Approximate values from a learned model for known or invented materials (not first-principles results).

[ML-DFT-PBEsol] Na7Cd2 (#164): formation enthalpy = 0.0 eV per atom
[ML-HSE06 with spin–orbit coupling] In0.75Ga0.25As/In0.75Ga0.25As0.0625P0.9375 on InP(001) (remark: this method failed a lab check): CBM of In0.75Ga0.25As0.0625P0.9375 relative to In0.75Ga0.25As = 0.5 eV
[ML-DFT-r2SCAN] Li3Hf2Mn3Te4O8 (#61) (remark: without LO-TO splitting): highest optical phonon frequency at Γ = 778 cm⁻¹
[ML-DFT-r2SCAN] Mn3Ga11 (#65): G = 52 GPa
[ML-r2SCAN+rVV10] ordered Hf0.5Ti0.5O2 (#189): formation enthalpy = -3.5 eV per atom
[ML-DFT-r2SCAN] ScHo3S6 (P21/m): CBM effective mass = 0.8 m0
[ML-DFT-r2SCAN] Cs2TeZn5As2 (#68): predicted band-gap energy = 0.3 eV
[ML-DFT-r2SCAN] AgGa3O5 (#33), (100)-oriented surface: valence band maximum below the vacuum level = 6.1 eV
[an ML model of a dielectric-dependent hybrid with spin–orbit coupling] Ca0.5Pb0.5Sn0.75Ti0.25O3/KxAg1−xTaO3 (x = 0.5) heterojunction, coherently strained to (001)-oriented NdScO3 (remark: this method failed a lab check): CBM of K0.5Ag0.5TaO3 relative to Ca0.5Pb0.5Sn0.75Ti0.25O3 = -0.8 eV
[ML-r2SCAN+rVV10 with HSE06 band edges] single-layer HfSe2/Pt(111) interface (remark: this method failed a lab check): electron barrier height = 0.5 eV
[ML-DFT-r2SCAN] Ba2AlIO6 (#225), (100)-oriented surface, from the bulk band edges: valence band maximum below the vacuum level = 3.6 eV
[ML-DFT-r2SCAN] Ir11Zn6B6 (#183), (20-21)-oriented surface: surface energy per unit area = 2.0 J m-2